{"compound": "In7AlP8", "space_group": "F-43m", "method": "ML-r2SCAN", "hydrostatic piezoelectric strain coefficient (magnitude) [pC/N]": 0.00}
{"compound": "RhSbSe", "space_group": "P213", "method": "ML-r2SCAN", "hydrostatic piezoelectric strain coefficient (magnitude) [pC/N]": 0.02}
{"compound": "CdZn4Te5 (cadmium zinc telluride)", "space_group": "P3m1", "method": "ML-r2SCAN", "hydrostatic piezoelectric strain coefficient (magnitude) [pC/N]": 0.39}
{"compound": "samarium chromate(V)", "space_group": "I4_122", "method": "ML-r²SCAN+U and HSE06", "hydrostatic piezoelectric strain coefficient (magnitude) [pC/N]": 0.00}
{"compound": "SnZnAg2SeS3", "space_group": "P1", "method": "ML-r2SCAN", "hydrostatic piezoelectric strain coefficient (magnitude) [pC/N]": 0.49}
{"compound": "Sn2Bi3Mo2AsPbO18", "space_group": "P4_2nm", "method": "ML-r²SCAN+U and HSE06", "hydrostatic piezoelectric strain coefficient (magnitude) [pC/N]": 5.29}
{"compound": "SrFe2SnO6", "space_group": "R3", "method": "ML-r²SCAN+U and HSE06", "hydrostatic piezoelectric strain coefficient (magnitude) [pC/N]": 5.10}
{"compound": "SrV4O8", "space_group": "Pm", "method": "ML-r²SCAN+U and HSE06", "hydrostatic piezoelectric strain coefficient (magnitude) [pC/N]": 4.64}
{"compound": "Ag2BaGeTeO3", "space_group": "P1", "method": "ML-r²SCAN+rVV10 and r²SCAN", "hydrostatic piezoelectric strain coefficient (magnitude) [pC/N]": 6.83}
{"compound": "Li3Ca3AlSb4 (lithium calcium aluminum antimonide)", "space_group": "P6_3mc", "method": "ML-r²SCAN+rVV10 and r²SCAN", "hydrostatic piezoelectric strain coefficient (magnitude) [pC/N]": 2.83}
{"compound": "Zr3Mg3TeO14P2", "space_group": "P321", "method": "ML-r2SCAN", "hydrostatic piezoelectric strain coefficient (magnitude) [pC/N]": 0.22}
{"compound": "MgCdO2 (magnesium cadmium oxide)", "space_group": "Cm", "method": "ML-r2SCAN", "hydrostatic piezoelectric strain coefficient (magnitude) [pC/N]": 0.66}
{"compound": "MnHfP2O8", "space_group": "I-4m2", "method": "ML-r²SCAN+U and HSE06", "hydrostatic piezoelectric strain coefficient (magnitude) [pC/N]": 0.05}
{"compound": "Mg3InGa16As19", "space_group": "Cmc21", "method": "ML-r2SCAN", "hydrostatic piezoelectric strain coefficient (magnitude) [pC/N]": 0.22}
{"compound": "ScGe4O12", "space_group": "P1", "method": "ML-r²SCAN+U and HSE06", "hydrostatic piezoelectric strain coefficient (magnitude) [pC/N]": 8.65}
{"compound": "La2SrPo4", "space_group": "I-42d", "method": "ML-r²SCAN+rVV10 and r²SCAN", "hydrostatic piezoelectric strain coefficient (magnitude) [pC/N]": 0.00}